# ML estimates

[ML-r2SCAN+rVV10] Hf2S(10-12) covered by Ba2OTe(001) (remark: this method failed a lab check): work of separation = 1.11 J m⁻²
[ML-r2SCAN+rVV10] Fe3O4(100) covered by ZnTe(100) (remark: this method failed a lab check): work of separation = 0.99 J m⁻²
[ML-r2SCAN+rVV10] hexagonal CdSe(11-20) covered by AlN(10-10) (remark: this method failed a lab check): work of separation = 0.96 J m⁻²
[ML-r2SCAN+rVV10] Sm2O2S(0001) covered by CsCl(110), fit 3 (remark: this method failed a lab check): work of separation = 0.33 J m⁻²
[ML-r2SCAN+rVV10] Ga2AsP(112) [zincblende (110)] covered by Cu3VS4(100), fit 2 (remark: this method failed a lab check): work of separation = 0.65 J m⁻²
[ML-r2SCAN+rVV10] ZnSe(110) covered by TaMoN(001) (remark: this method failed a lab check): work of separation = 0.80 J m⁻²
[ML-r2SCAN+rVV10] Im-3m Ta(100) on P4mm PbTiO3(100) (remark: this method failed a lab check): work of separation = 2.90 J m⁻²
[ML-r2SCAN+rVV10] HfO2(011) (Pbca) covered by SnTe(110) (remark: this method failed a lab check): work of separation = 0.73 J m⁻²